Estimated by a model fitted to DFT

We ran ML-estimated r2SCAN+rVV10 on Ta4N5(100) (I4/m) with a ThRh3(100) (Pm-3m) overlayer and found that its W_sep is 3.99 J/m².